formula	functional	remark	hole barrier from the first layer into the second [eV]
InxGa1−xSb (x = 0.5)/InxGa1−xAs (x = 0.5) interface, strained to InAs (001)	ML-HSE06 with spin–orbit coupling	this method failed a lab check	0.61
InxGa1−xP (x = 0.75)/Cd0.1875Mg0.8125Se0.8125Te0.1875 interface, strained to Ge (110)	ML-HSE06 with spin–orbit coupling	this method failed a lab check	0.55
HgxMg1−xSe (x = 0.5)/CdS1−xTex (x = 0.6875) interface, strained to ZnTe (001)	ML-HSE06 with spin–orbit coupling	this method failed a lab check	-0.70
GaAs0.4375P0.5625/Al0.3125Ga0.6875P on In0.0625Al0.9375P(001)	ML-HSE06 with spin–orbit coupling	this method failed a lab check	0.46
In0.3125Ga0.6875As0.75Sb0.25/ZnS0.4375Se0.1875Te0.375 interface, strained to GaAs0.1875P0.8125 (001)	ML-HSE06 with spin–orbit coupling	this method failed a lab check	1.01
Ge/In0.75Ga0.25As0.1875P0.8125 interface, strained to InP (001)	ML-HSE06 with spin–orbit coupling	this method failed a lab check	0.91
AlAs1−xSbx (x = 0.25)/In0.0625Al0.9375P0.5625Sb0.4375 interface, strained to GaAs (001)	ML-HSE06 with spin–orbit coupling	this method failed a lab check	-0.11
GaAs/Al0.3125Ga0.6875P0.625Sb0.375 on GaSb(110)	ML-HSE06 with spin–orbit coupling	this method failed a lab check	0.02
AlAs1−xPx (x = 0.1875)/CdSe interface, strained to GaSb (110)	ML-HSE06 with spin–orbit coupling	this method failed a lab check	0.68
AlAs1−xSbx (x = 0.3125)/GaP1−xSbx (x = 0.4375) interface, strained to InP (001)	ML-HSE06 with spin–orbit coupling	this method failed a lab check	-0.44
In0.0625Al0.625Ga0.3125N/GaAs interface, strained to GaN (0001)	ML-HSE06 with spin–orbit coupling	this method failed a lab check	-1.24
ZnxCd1−xSe (x = 0.4375)/GaSb interface, strained to In0.625Al0.375As (001)	ML-HSE06 with spin–orbit coupling	this method failed a lab check	-1.63
Al0.875Ga0.125As0.625P0.375/GaAs1−xSbx (x = 0.375) interface, strained to GaAs (001)	ML-HSE06 with spin–orbit coupling	this method failed a lab check	-1.20
Si1−xGex (x = 0.96875)/In0.3125Ga0.6875P0.875Sb0.125 interface, strained to Ge (110)	ML-HSE06 with spin–orbit coupling	this method failed a lab check	0.66
InxAl1−xP (x = 0.1875)/AlAs interface, strained to GaAs (001)	ML-HSE06 with spin–orbit coupling	this method failed a lab check	-0.30
InxAl1−xSb (x = 0.0625)/AlxGa1−xSb (x = 0.8125) interface, strained to AlAs0.25Sb0.75 (001)	ML-HSE06 with spin–orbit coupling	this method failed a lab check	-0.03